ML estimates for real and hypothetical materials:

## K2U(PO4)2 (P-3)
ML-r2SCAN+U results
E_f: -2.9 eV per atom

## LaAg3Au (I4mm)
ML-r²SCAN results
shear modulus of elasticity: 16 GPa

## Zn2NiO3 (P-3m1)
ML-r2SCAN+U results
remark: without LO-TO splitting
highest Γ-point phonon frequency: 535 cm^-1

## AgGa2AsSe2 (I-4m2), O at an interstitial site (O_i)
ML-HSE results
remark: further charges may be stable
E(0/+1) - E_VBM: 0.1 eV

## BaLaMgTaO6 (F-43m)
ML-r²SCAN results
static ε_r: 41

## Th2Se5 (Pbcn)
ML-r²SCAN results
remark: without LO-TO splitting
highest Γ-point phonon frequency: 226 cm^-1

## melt-quenched amorphous Sc0.48Bi0.34Si0.18O1.59
ML-r²SCAN results
remark: a learned potential made the glass
static dielectric constant: 19

## melt-quenched amorphous S71Sb5Se9Si15
ML-HSE results
remark: a learned potential made the glass
predicted band gap excluding tail states: 2.9 eV

## Mg3HgS4 (P-43m), Cu at an interstitial site (Cu_i)
an ML model of the study of a defect (r2SCAN, against HSE06's band edges, with one trapped carrier's self-interaction removed) results
remark: further charges may be stable
energy of formation of the defect with the Fermi energy at the gap centre, in the growth limit that favours it: 0.7 eV

## Ca3Hf9Co2As4Rh3 (I4/mmm)
ML-r²SCAN results
predicted E_g: 0.0 eV

## Ni0.9Al0.1O1.05 in contact with GaN
ML-r2SCAN with hybrid band edges results
remark: a learned potential made the glass; this method failed a lab check
electron barrier height: 1.2 eV

## C15H17NO4 (P-1), (011) surface
ML-r²SCAN results
surface energy: 0.1 J m⁻²